Neural-network predictions (not calculations)

Crystal	Symmetry	Case	Functional	Remark	Result
NaZr2SnI4Cl4	#38	-	ML-HSE06	-	predicted electronic band gap 0.50 eV
YIn4GaN6	#26	-	ML-r2SCAN	without LO-TO splitting	highest Γ-point phonon frequency 645 cm-1
Ag3SbTe4	#121	(101) surface	ML-r2SCAN+rVV10	-	E_vac − E_F 5.17 eV
Ag6H16C12S8O15	#14	-	ML-HSE06	-	predicted electronic band gap 3.46 eV
Ta(110) on Nb2O5(110) (B-type pentoxide structure)	-	-	ML-r2SCAN+rVV10	this method failed a lab check	work of separation W_sep 2.66 J m-2
SrIrTeO6	P312	(11-22) surface	ML-r2SCAN	-	E_surf 0.96 J m-2
Sr3EuSi10P16	#4	-	ML-r2SCAN	-	ΔH_f -0.57 eV atom⁻¹
La3In on AlSb(110)	-	-	ML-r2SCAN with HSE06 band edges	this method failed a lab check	φ_Bn 0.69 eV
Ca2GeO4	#61	paired Ca-on-Ge and Ge-on-Ca antisites, charge: 0	ML-r2SCAN	-	energy cost of swapping two nearby atoms 4.14 eV
BaSe3	#113	point defect Zr_Se, in the growth environment that most promotes this defect	ML-r2SCAN+rVV10 with HSE06 band edges	further charges may be stable	E_form (E_F at midgap) 3.53 eV
SrTl2O4	#62	(001) surface, from the bulk band edges	ML-r2SCAN	-	E_vac − E_VBM 5.89 eV
In3CO2	C2/c	(13-2) surface	ML-r2SCAN	-	E_surf 0.51 J m-2
SrMg2H6	#123	-	ML-r2SCAN+rVV10	-	electron effective mass 0.44 mₑ
V2CrIr2CuAl2	#115	(201) surface	ML-r2SCAN	-	E_vac − E_F 4.40 eV
InSb(100) (F-43m)/PbF2(111) (Fm-3m) junction	-	-	ML-r2SCAN+rVV10 with HSE06 band edges	-	VBO (InSb relative to PbF2) 3.91 eV
face-centered cubic Pt	-	isolated S solute atom	ML-r2SCAN	-	solution energy referenced to the solute's elemental chemical potential 1.76 eV